These calculated values have been blurred a little, so none is exact.

For the In_Ga-V_Ga associate in monoclinic Ga₂O₃ (remark: In_Ga–v_Ga can rearrange into a lower defect; v_Ga can rearrange into a lower defect), the approximate hybrid DFT (HSE06) binding energy (positive if they attract) (between neutral defects) is 0.2 eV.
With approximate hybrid DFT (HSE06), the binding energy (positive if they attract) (between neutral defects) for the As_N-Mn_Ga associate in wurtzite GaN is 1.03 eV.
Estimated binding energy (positive if they attract) (between neutral defects) for C on O's site next to Si on Zr's site in monoclinic ZrO2 (P21/c) (approximate hybrid DFT (HSE06)): about 2.1 eV.
Note on the Si_Al-Si_Al associate in B3 AlAs: binding energy (positive if they attract) (between neutral defects) with approximate hybrid DFT (HSE06) is 0.9 eV.
Method: approximate hybrid DFT (HSE06); property: binding energy (positive if they attract) (between neutral defects); structure: a vacancy of Si next to interstitial H in 4H-SiC (P63mc) (remark: v_Si–H_i can rearrange into a lower defect; v_Si can rearrange into a lower defect); value: about 4.63 eV.
The approximate hybrid DFT (HSE06) number for the binding energy (positive if they attract) (between neutral defects) of the Ta_Sn-V_Sn associate in cassiterite (SnO₂) (remark: the host may rearrange around Ta_Sn–v_Sn(0); Ta_Sn–v_Sn can rearrange into a lower defect; v_Sn(0) can rearrange into a lower defect; the host may rearrange around v_Sn(0); v_Sn can rearrange into a lower defect) is about 2.58 eV.
When Na on Ca's site next to O on F's site in CaF2 (Fm-3m) (remark: the host may rearrange around Na_Ca–O_F(0)) is treated with approximate hybrid DFT (HSE06), the binding energy (positive if they attract) (between neutral defects) is about 2.04 eV.
Note on Sn on Si's site next to interstitial F in α-quartz SiO2 (P3221) (remark: Sn_Si–F_i can rearrange into a lower defect; F_i can rearrange into a lower defect): binding energy (positive if they attract) (between neutral defects) with approximate hybrid DFT (HSE06) is 0.45 eV.
Next is the F_O-Li_Zn associate in InGaZnO₄ (P2/m, no. 10, an ordered alloy), where approximate hybrid DFT (HSE06) puts the binding energy (positive if they attract) (between neutral defects) at 3.0 eV.
For the La_Zr-Sc_Zr associate in monoclinic ZrO₂ (remark: the host may rearrange around La_Zr–Sc_Zr(0)), the binding energy (positive if they attract) (between neutral defects) expected from approximate hybrid DFT (HSE06) is 1.86 eV.
Approximate hybrid DFT (HSE06) puts the binding energy (positive if they attract) (between neutral defects) for the Al_Si-N_O associate in HfSiO₄ (I4₁/amd, no. 141) at about 1.04 eV.
